Surrogate-model predictions

Ga1 N1, O_i-Li_Ga
functional: ML-estimated HSE06
remark: shallow levels aren't counted
E(+/0) - E_VBM: 0.5 eV

alpha-Al2O3, Si_Al-Fe_Al
functional: ML-estimated HSE06
remark: shallow levels aren't counted
E(−/2−) - E_VBM: 7.15 eV